Throughout this document, values are a machine-learned model's estimates of what the named functional would produce, not calculations or measurements. Some random noise has been added.

The ML-estimated r2SCAN data give the interfacial segregation energy for an extra Pd atom between lattice sites at the interface that Si(110) forms with Yb (fcc) (remark: an idealized interface) as -2.7 eV.
Entry for an interstitial vanadium atom at the PtAl2 (relaxed from COD 9009032)/Si(110) interface (remark: an idealized interface): ML-estimated r2SCAN bulk-to-interface segregation energy = -2.6 eV.
The ML-estimated r2SCAN segregation energy (best interface site versus semiconductor bulk, negative values favour pile-up) for the S_i defect at the buried interface of GdSi2-covered Ge(111) (remark: an idealized interface) is -3.93 eV.
The ML-estimated r2SCAN number for the interface segregation energy (lowest-energy interface site minus semiconductor bulk site) of interstitial Ru at the interface of ZrMo2 on Si(111) (remark: an idealized interface) is about -2.4 eV.
Here the dopant segregation energy (best interface site relative to the semiconductor interior, negative if the interface is preferred) for an interstitial Pd atom at the boundary between Ge(001) and a film of amorphous HfO2 (remark: an idealized interface; a learned potential made the glass) is given by ML-estimated r2SCAN as -0.3 eV.
ML-estimated r2SCAN predicts the segregation energy (final minus initial energy as the dopant leaves the semiconductor interior for the best interface site) for interstitial Ta at the interface that Si(001) forms with amorphous HfTiO4 (remark: an idealized interface; a learned potential made the glass) to be -0.96 eV.
The ML-estimated r2SCAN prediction for the energy of segregation (dopant at the optimal interface site minus dopant in the semiconductor) of Ni at an interstitial site at the Si(001) face beneath a layer of Lu (remark: an idealized interface) is -2.0 eV.
Here the interface segregation energy (referenced to the dopant inside the semiconductor, negative if the best interface site attracts it) for a single B atom replacing Si at the Si(110) face beneath a layer of Sr5Ge3 (remark: an idealized interface) is given by ML-estimated r2SCAN as -0.59 eV.
Method: ML-estimated r2SCAN; property: best-site segregation energy; structure: an interstitial Sc atom placed at the WGe2 (MoSi2 type)-on-Si(111) interface (remark: an idealized interface); value: about -2.0 eV.
